Provenance: each value below was estimated by a machine-learned model emulating the named method, and none was calculated or measured. Some random noise has been added.

Using ML-estimated r2SCAN, we find that the relaxed separation energy per unit area for the TiN(001)/MnP-type PtSi(011) junction incorporating an amount of Ti equivalent to 0.50 ML (remark: not checked against measurements) is 2.7 J/m2.
For the defect binding energy (pair and separate parts all uncharged, positive means bound) for a pair of adjacent defects in 3C-SiC comprising Br occupying one C site and the Fe interstitial, the ML-estimated HSE06 value is about 0.95 eV.
Within ML-estimated r2SCAN+rVV10, the work of separation (relaxed, with the impurity staying on whichever surface gives the lower energy) for Ni(111) on rutile-type SnO2(110) with 7.0 atoms of N per square nanometre where the two meet (remark: this method failed a lab check: a work of adhesion's change between two substrates) comes to 1.6 J/m2.
In ML-estimated HSE06, the pair binding energy (neutral charge states, negative if unbound) associated with an extra Hf atom between lattice sites in the first coordination shell of substitutional Nb on the Sn site in litharge-type SnO is 0.2 eV.
Applied to the nearest-neighbour configuration of a vacancy on the Ga sublattice and a single Ta atom replacing Ga in wurtzite GaN, ML-estimated HSE06 gives the binding energy (separated minus paired, all defects neutral) as 3.7 eV.
For the segregation energy (minimum dopant energy over interface sites minus its energy within the semiconductor) for one Nb atom in an interstitial position where CoSi meets Si(111) (remark: an idealized interface), the ML-estimated r2SCAN value is -2.14 eV.
The value we adopt for the ML-estimated HSE06 binding energy of substitutional Bi on the Ge site and a substitutional Na atom on neighbouring sites in Ge (remark: all defects neutral) is 1.8 eV.
The ML-estimated r2SCAN+rVV10 value of the impurity-modified work of separation for Cu(001) on rock salt-type TiN(001) with S at an areal density of 12.4 nm^-2 between them (remark: this method has passed no lab check, and failed one on pairs that react) is 1.3 J/m².
In ML-estimated r2SCAN, the segregation energy (minimum dopant energy over interface sites minus its energy within the semiconductor) associated with the Zr interstitial at the V3Si/Si(110) interface (remark: an idealized interface) is -2.5 eV.
Estimated relaxed work of adhesion for Nb(110) bonded to Ta2C(0001) (anti-CdI2 structure) with O at an areal density of 6.0 nm^-2 in between (remark: this method has passed no lab check, and failed one on pairs that react) (ML-estimated r2SCAN+rVV10): about 3.80 J/m2.
In this work, the separation energy per unit area (after relaxation, impurity kept on the side that minimizes the energy) for an overlayer of Pt3Sn(111) on rock salt-type TiC(001) with 9.3e14 atoms/cm² of H at the buried interface (remark: this method has passed no lab check, and failed one on pairs that react) at the ML-estimated r2SCAN+rVV10 level is 1.4 J/m².
With the ML-estimated r2SCAN+rVV10 functional, the work of separation after relaxation for In(101) deposited over F at 1/4 monolayer coverage on tetragonal zirconia-type HfO2(001) (remark: this method failed a lab check: a work of adhesion's change between two substrates) works out to 1.1 J/m².
As for substitutional Te at the plane of contact between Lu3Si5 and Ge(110) (remark: an idealized interface), the bulk-to-interface segregation energy with ML-estimated r2SCAN comes out at -2.2 eV.
With the ML-estimated HSE06 functional, the neutral binding energy (referenced to the two isolated neutral defects, positive if pairing is favoured) for an interstitial Zn atom adjacent to one Zn atom in an interstitial position in In0.5Ga0.5As, with In and Ga in alternate (001) planes (the real alloy is mostly random) works out to 0.68 eV.
The ML-estimated HSE06 result for the neutral binding energy (referenced to the two isolated neutral defects, positive if pairing is favoured) of one P atom in place of a host Si atom with Cl at a site normally held by C as its nearest neighbour in SiC (P63mc) is 1.46 eV.
If you need the relaxed separation energy per unit area for the Bi(0001)/W-ended W2B(001) (CuAl2 structure) junction incorporating 2.43 ML of Zr (remark: not checked against measurements), ML-estimated r2SCAN gives about 2.12 J/m².
Applied to Pt(111) bonded to WO3(010) (monoclinic tungsten trioxide structure) with a sheet density of 1.4e15 Cl atoms per cm² in between (remark: this method failed a lab check: a work of adhesion's change between two substrates), ML-estimated r2SCAN+rVV10 gives the relaxed separation work (lower of the values for leaving the impurity on the film or on the substrate) as 0.35 J/m².
The short answer is that the ML-estimated r2SCAN+rVV10 separation energy per unit area (after relaxation, impurity kept on the side that minimizes the energy) for the Rh(111)/Sr-ended orthorhombic perovskite-type SrHfO3(101) junction incorporating N at 12.8 atoms per nm² (remark: this method failed a lab check: a work of adhesion's change between two substrates) is 0.44 J/m2.
